{"compound": "BaZrTeO₆", "space_group": "P312, No. 149", "method": "ML-r2SCAN + spin-orbit coupling", "r²SCAN bandgap including SOC [eV]": 3.35}
{"compound": "RaOs₄S₈", "space_group": "C2/m, No. 12", "method": "ML-r2SCAN + spin-orbit coupling", "r²SCAN bandgap including SOC [eV]": 0.56}